# Surrogate-model predictions for materials that may not exist

stack with a mixed oxide of niobium (75%) and lanthanum (25%) between amorphous SiO<sub>2</sub> and amorphous HfO<sub>2</sub> by ML-r2SCAN (remark: a learned potential made the glass; this method failed a lab check; the HfO2 is largely crystalline) -> V<sub>th</sub> shift -0.28 V
amorphous Ge74Y20Ti6 oxide by an ML model of a learned potential -> volumetric mass density 3.8 g/cm³
Al4 Ga1 Sb1 in Cmcm by ML-optB86b-vdW -> formation energy per atom 0.1 eV atom⁻¹
ordered Cs<sub>4</sub>CdSn<sub>0.25</sub>Ge<sub>1.75</sub>Te<sub>7</sub> in Cc by ML-r2SCAN (remark: without LO-TO splitting) -> maximum zone-center phonon frequency (no LO-TO splitting) 254 cm⁻¹
Au3 Hf2 Na1 O6 in C2/m by ML-r2SCAN -> modulus of elasticity in shear 38 GPa
amorphous Ga<sub>0.28</sub>Sn<sub>0.27</sub>In<sub>0.24</sub>Al<sub>0.21</sub>O<sub>1.64</sub> by ML-r²SCAN+rVV10 (remark: a learned potential made the glass) -> volumetric mass density 5.7 g/cm³
amorphous Se<sub>0.37</sub>Ge<sub>0.36</sub>As<sub>0.18</sub>Ga<sub>0.09</sub> by an ML model of a learned potential -> volumetric mass density 4.7 g/cm³
Ni1 O7 Si2 Sn1 in C2, temp. 300 K by ML-r²SCAN+U -> κ<sub>L</sub> (isotopically pure) 7 W/m·K
In<sub>0.125</sub>Ga<sub>0.875</sub>As/AlAs heterojunction (substrate: In<sub>0.4375</sub>Al<sub>0.5625</sub>As<sub>0.5</sub>P<sub>0.5</sub>(001)) by ML-HSE06 + spin-orbit coupling (remark: this method failed a lab check) -> CBO (AlAs relative to In<sub>0.125</sub>Ga<sub>0.875</sub>As) 0.4 eV
Na4LiF5 in Immm by ML-HSE06 -> optical permittivity ε<sub>opt</sub> 1.9
C1 N3 P1 in Pmn2<sub>1</sub> by ML-r²SCAN+rVV10 -> formation energy per atom 0.0 eV atom⁻¹
Be7 O11 Si2 in P2<sub>1</sub>, (10-1) surface, from the bulk band edges by ML-r2SCAN -> IP 7.8 eV
Cr1 Fr2 S2 in Ibam, iron atom occupying a chromium lattice site (Fe<sub>Cr</sub>) by ML-HSE06 (remark: further charges may be stable) -> charge-state transition level (+/0) referenced to the VBM 0.4 eV
Li5 Mo7 N12 in Pmma by ML-r2SCAN -> ρ(300 K) 63 μΩ-cm
InAs/In<sub>0.25</sub>Ga<sub>0.75</sub>As heterojunction (substrate: GaSb(001)) by ML-HSE06 + spin-orbit coupling (remark: this method failed a lab check) -> CBO (In<sub>0.25</sub>Ga<sub>0.75</sub>As relative to InAs) 0.1 eV
Al1 Mg3 N1 in Pm-3m by ML-r2SCAN -> ρ(300 K) 15 μΩ-cm